Values estimated by a neural network for materials that may not exist (not first-principles results)

Within ML-HSE06 with spin–orbit coupling, Si0.84375Ge0.125Sn0.03125/SiGe (6.25% Ge), strained to Si (001) (remark: this method failed a lab check) is found to have a conduction band lineup (second layer measured from the first layer) of 0.00 eV.
Within ML-HSE06 with spin–orbit coupling, InGaP (25% In)/AlGaAs (43.75% Al), strained to GaAs (001) (remark: this method failed a lab check) is found to have a conduction band lineup (second layer measured from the first layer) of 0.13 eV.
Ge/AlAsSb (75% Sb), strained to GaAs (001) was studied in ML-HSE06 with spin–orbit coupling (remark: this method failed a lab check), where its conduction band lineup (second layer measured from the first layer) equals -0.15 eV.
Within ML-HSE06 with spin–orbit coupling, In0.3125Ga0.6875As0.5P0.5/InGaP (25% In), strained to In0.3125Ga0.6875P (001) (remark: this method failed a lab check) is found to have a conduction band lineup (second layer measured from the first layer) of 0.25 eV.
Within ML-HSE06 with spin–orbit coupling, SiGe (21.875% Ge)/In0.0625Al0.8125Ga0.125As0.1875P0.8125, strained to Ge (110) (remark: this method failed a lab check) is found to have a conduction band lineup (second layer measured from the first layer) of 0.24 eV.
In0.375Ga0.625As0.8125Sb0.1875/InAlP (68.75% In), strained to InP (001) was studied in ML-HSE06 with spin–orbit coupling (remark: this method failed a lab check), where its conduction band lineup (second layer measured from the first layer) equals 0.65 eV.
Within ML-HSE06 with spin–orbit coupling, AlAsP (6.25% P)/AlP, strained to AlAs (001) (remark: this method failed a lab check) is found to have a conduction band lineup (second layer measured from the first layer) of -0.42 eV.
InP/Al0.3125Ga0.6875As0.3125P0.6875, strained to AlAs0.875Sb0.125 (001) was studied in ML-HSE06 with spin–orbit coupling (remark: this method failed a lab check), where its conduction band lineup (second layer measured from the first layer) equals 0.24 eV.
Within ML-HSE06 with spin–orbit coupling, In0.625Al0.0625Ga0.3125As/In0.125Ga0.875As0.6875Sb0.3125, strained to InP (001) (remark: this method failed a lab check) is found to have a conduction band lineup (second layer measured from the first layer) of 0.26 eV.
ZnMgSe (87.5% Zn)/AlGaSb (50% Al), strained to InP (001) was studied in ML-HSE06 with spin–orbit coupling (remark: this method failed a lab check), where its conduction band lineup (second layer measured from the first layer) equals 0.40 eV.
AlAsSb (18.75% Sb)/InAsSb (6.25% Sb), strained to InP (001) was studied in ML-HSE06 with spin–orbit coupling (remark: this method failed a lab check), where its conduction band lineup (second layer measured from the first layer) equals -0.85 eV.
Within ML-HSE06 with spin–orbit coupling, AlGaN (43.75% Al)/In0.375Al0.1875Ga0.4375N, strained to AlN (10−10) (remark: this method failed a lab check) is found to have a conduction band lineup (second layer measured from the first layer) of -1.22 eV.
Hg0.5625Cd0.4375S0.75Se0.25/InGaSb (31.25% In), strained to In0.5625Ga0.4375As (001) was studied in ML-HSE06 with spin–orbit coupling (remark: this method failed a lab check), where its conduction band lineup (second layer measured from the first layer) equals 1.06 eV.
ZnCdTe (18.75% Zn)/Hg0.375Cd0.625S0.3125Te0.6875, strained to CdTe (001) was studied in ML-HSE06 with spin–orbit coupling (remark: this method failed a lab check), where its conduction band lineup (second layer measured from the first layer) equals -0.75 eV.
Within ML-HSE06 with spin–orbit coupling, InGaSb (43.75% In)/InGaP (75% In), strained to InAs (001) (remark: this method failed a lab check) is found to have a conduction band lineup (second layer measured from the first layer) of -0.36 eV.
InAs/In0.1875Ga0.8125As0.5P0.5 on Al0.4375Ga0.5625As(001) was studied in ML-HSE06 with spin–orbit coupling (remark: this method failed a lab check), where its conduction band lineup (second layer measured from the first layer) equals 0.70 eV.